README: all listed values are machine-learned estimates of what the stated method would give and should not be cited as calculations or measurements. Some random noise has been added.

Next is Si occupying one Ge site at the interface between amorphous Ti0.8Zr0.2O2 and Ge(001) (remark: an idealized interface; a learned potential made the glass), where ML-predicted r2SCAN puts the interfacial dopant segregation energy at -1.85 eV.
Applied to the Nb interstitial where PdSi meets SiGe(110) (remark: an idealized interface), ML-predicted r2SCAN gives the segregation energy as -2.2 eV.
The interfacial segregation energy (energy at the preferred interface site, taking the semiconductor interior as zero) that ML-predicted r2SCAN assigns to amorphous SiO1.22N0.52 on Si(001) with interstitial W at the interface (remark: an idealized interface; a learned potential made the glass) is 0.2 eV.
Modelling one P atom in place of a host Si atom located at the Si(001)/GdSi2 boundary (remark: an idealized interface) with ML-predicted r2SCAN, one finds that the minimum segregation energy (interface minus semiconductor interior, at the most favourable site) is about -1.9 eV.
For the interface segregation energy (referenced to the dopant inside the semiconductor, negative if the best interface site attracts it) of the Cr interstitial at the PdCu3/Si(111) interface (remark: an idealized interface), ML-predicted r2SCAN yields -1.34 eV.
